| crystal | space group | functional | total (electronic + ionic) dielectric constant |
|---|---|---|---|
| CaZn7O8 | P3m1, no. 156 | ML-r2SCAN | 9.1 |
| AcCrSi4O10 | P4/ncc, no. 130 | ML-r²SCAN+U and HSE06 | 6.6 |
| K2LiAsO4 | Cmc21, no. 36 | ML-r2SCAN | 7.0 |
| CuZnCoF6 | C2/c | ML-r²SCAN+U and HSE06 | 6.6 |
| BaScAgSeS2 | Pmm2 | ML-r2SCAN | 20.5 |
| Mn2FeWO6 | R3, no. 146 | ML-r²SCAN+U and HSE06 | 24.8 |
| Ca15HgO16 | Im-3m, no. 229 | ML-r2SCAN | 15.5 |
| CaLaVCrO6 | Pc, no. 7 | ML-r²SCAN+U and HSE06 | 27.8 |